| Formula | Space group | Functional | ΔHf [eV per atom] |
|---|---|---|---|
| orthorhombic Gd4Mo2O | #59 | ML-r2SCAN+rVV10 | -0.8 |
| monoclinic MnPdTi6 | #12 | ML-r2SCAN | -0.2 |